# Learned estimates of DFT results for real and hypothetical materials

1. SrZn₂IrO₆ (P4̄2m, no. 111): ML-GW (G₀W₀@r2SCAN) estimated band gap E_g 1.26 eV
2. KLiMgO2 (C2/m): ML-HSE06 estimated band gap E_g 4.95 eV